Approximate values from a learned model for real and hypothetical materials (not calculations).

MgHf2Ti4Sn [No. 166] by ML-DFT-r2SCAN -> colour CIELAB (L*) 79
MnZn5B2Mo2Pd [No. 139] by ML-DFT-PBEsol -> volume 12 Å³/atom
Lu4GeS3 [I4/mmm] by ML-r²SCAN+rVV10 -> resistivity times mean free path along best axis 16 ×10⁻¹⁶ Ω m²
C4H14O8P2Zn [No. 15] by ML-r²SCAN+rVV10 -> estimated least direct gap slope with log volume -2.1 eV
LiYVWO6 [No. 146] by ML-r²SCAN+U -> distance to the next conduction band of its spin 0.1 eV
Ca2Pt3Ti [No. 25] by ML-DFT-r2SCAN -> interband ε2 (1.25 eV) 19
Rb4PoO4 [No. 2] by ML-r²SCAN+rVV10 shifted to the HSE06 gap -> estimated onset above band gap 0.04 eV
Ba2Pd4ZnSn3 [No. 115] by ML-DFT-r2SCAN -> longitudinal sound speed 3.5 km/s
Sc5P4Se [No. 71] by ML-r²SCAN+rVV10 -> net moment 0.00 μB/atom
CrSbSe3 [R-3], at 300 K by ML-r²SCAN+rVV10 -> lattice thermal conductivity (c) 1.3 W/(m K)
C4H4ClN2NaO3 [No. 15] by ML-r²SCAN+rVV10 -> vibrational free energy (100 K) 171 meV/atom
Mg2Pd4MoSn3 [No. 115] by ML-DFT-r2SCAN -> resistivity times mean free path along worst axis 38 ×10⁻¹⁶ Ω m²
Sr4Ba2YInO12 [No. 2] by ML-r²SCAN+rVV10 -> density 5.6 g/cm³
Sr2Zn2Co10Ni5Pd5 [No. 160] by ML-DFT-r2SCAN -> states at the Fermi level 0.67 per eV per atom
Rb2Te2 [No. 71] by ML-r²SCAN + SOC -> valence spin splitting coefficient α 0.000 eV Å
MnMo3Se4 [No. 6] by ML-DFT-r2SCAN -> resistivity times mean free path 79 ×10⁻¹⁶ Ω m²
YHgInSe3 [No. 62] by ML-r²SCAN+rVV10 -> cohesive energy 3.7 eV/atom
C12H9O3VSe [No. 161] by ML-r²SCAN+rVV10 shifted to the HSE06 gap -> birefringence at long wavelengths 0.11
ScIn3W4O12 [No. 185] by ML-r²SCAN+U -> isochoric specific heat at 298 K 0.29 J/(g K)
TaNiPt2 [No. 123] by ML-DFT-r2SCAN -> least unscreened plasma energy over polarisations 3.8 eV
Sc3CuGa3 [No. 12] by ML-DFT-r2SCAN -> reflectance (633 nm) 52 %
AgZn2Al6 [No. 71] by ML-DFT-r2SCAN -> reflectance (650 nm) 70 %
Hg3In2O6 [R3] by ML-r²SCAN+rVV10 shifted to the HSE06 gap -> estimated onset above band gap 0.45 eV
Cs3InCl7 [No. 14] by ML-r²SCAN+U+rVV10 -> net moment 0.06 μB/atom